a bilayer of CoO(OH) was studied in ML-r²SCAN+rVV10 (remark: this method failed a lab check), where its work of adhesion (W_ad) equals 0.877 J/m^2.